| formula | theory | remark | electron barrier [eV] |
|---|---|---|---|
| TiZn$_{2}$/SiGe (110) Schottky junction | ML-r2SCAN with HSE06 band edges | this method failed a lab check | 0.5 |
| YAg/3C-SiC (110) Schottky junction | ML-r2SCAN with HSE06 band edges | this method failed a lab check | 0.7 |
| Ti$_{3}$Rh$_{5}$/diamond (100) Schottky junction | ML-r2SCAN with HSE06 band edges | this method failed a lab check | 4.2 |
| TiNi3 on GaN(10-10) | ML-r2SCAN with HSE06 band edges | this method failed a lab check | 0.9 |
| PdCoO$_{2}$/6H-SiC (0001) Schottky junction | ML-r2SCAN with HSE06 band edges | this method failed a lab check | 1.5 |
| Hf2Ni on Si(110) | ML-r2SCAN with HSE06 band edges | this method failed a lab check | 0.4 |
| Zr$_{3}$Cu$_{4}$Si$_{2}$/3C-SiC (100) Schottky junction | ML-r2SCAN with HSE06 band edges | this method failed a lab check | 0.3 |
| Nb$_{3}$Pt/F-terminated diamond (100) Schottky junction | ML-r2SCAN with HSE06 band edges | this method failed a lab check | 0.6 |
| TaAl3 on 6H-SiC(000-1) | ML-r2SCAN with HSE06 band edges | this method failed a lab check | 2.0 |
| trichromium silicide/α-Ga$_{2}$O$_{3}$ (0001) Schottky junction | ML-r2SCAN with HSE06 band edges | this method failed a lab check | 0.6 |
| CoAl on Si(110) | ML-r2SCAN with HSE06 band edges | this method failed a lab check | 0.5 |
| VIr$_{3}$/silicon (100) Schottky junction, with segregated Ge | ML-r2SCAN with HSE06 band edges | this method failed a lab check | 0.7 |
| erbium monosilicide/3C-SiC (110) Schottky junction | ML-r2SCAN with HSE06 band edges | this method failed a lab check; 4f levels left out | 0.7 |
| nickel disilicide/AlGaN$_{2}$ (000$\bar{1}$) Schottky junction | ML-r2SCAN with HSE06 band edges | this method failed a lab check | 0.9 |
| Co2Si on Si(110) | ML-r2SCAN with HSE06 band edges | this method failed a lab check | 0.5 |
| V$_{3}$Sb/β-Ga$_{2}$O$_{3}$ (001) Schottky junction | ML-r2SCAN with HSE06 band edges | this method failed a lab check | 0.1 |
| WIr3 on AlGaN2(000-1) | ML-r2SCAN with HSE06 band edges | this method failed a lab check | 2.1 |
| Ti$_{2}$Pd/silicon (100) Schottky junction, with segregated Al | ML-r2SCAN with HSE06 band edges | this method failed a lab check | 0.4 |
| ZrIr$_{2}$/cadmium sulfide (000$\bar{1}$) Schottky junction | ML-r2SCAN with HSE06 band edges | this method failed a lab check | 0.3 |
| YCu$_{2}$/4H-SiC (0001) Schottky junction | ML-r2SCAN with HSE06 band edges | this method failed a lab check | 1.3 |
| TiFe$_{2}$Ga/gallium arsenide (110) Schottky junction | ML-r2SCAN with HSE06 band edges | this method failed a lab check | 0.4 |
| Au$_{2}$Bi/InGaP$_{2}$ (001) Schottky junction | ML-r2SCAN with HSE06 band edges | this method failed a lab check | 1.0 |
| Pt$_{7}$Cu/silicon (110) Schottky junction, with segregated H | ML-r2SCAN with HSE06 band edges | this method failed a lab check | 0.7 |
| tin triphosphide/silicon (111) Schottky junction, with segregated Sb | ML-r2SCAN with HSE06 band edges | this method failed a lab check | 0.2 |
| NbIr3 on 3C-SiC(001) | ML-r2SCAN with HSE06 band edges | this method failed a lab check | 0.8 |
| copper dialuminide/gallium arsenide (100) Schottky junction | ML-r2SCAN with HSE06 band edges | this method failed a lab check | 0.6 |
| MoNi$_{4}$/O-terminated diamond (100) Schottky junction | ML-r2SCAN with HSE06 band edges | this method failed a lab check | 3.3 |
| Hf$_{2}$Ga/beryllium telluride (001) Schottky junction | ML-r2SCAN with HSE06 band edges | this method failed a lab check | 1.8 |
| IrSi on AlN(0001) | ML-r2SCAN with HSE06 band edges | this method failed a lab check | 3.1 |
| Ti$_{3}$Cu$_{4}$/gallium antimonide (100) Schottky junction | ML-r2SCAN with HSE06 band edges | this method failed a lab check | 0.3 |
| Y$_{2}$In/Ga$_{2}$AsP (110) Schottky junction | ML-r2SCAN with HSE06 band edges | this method failed a lab check | 0.9 |
| Pd3B on InGaAs2(001) | ML-r2SCAN with HSE06 band edges | this method failed a lab check | 0.1 |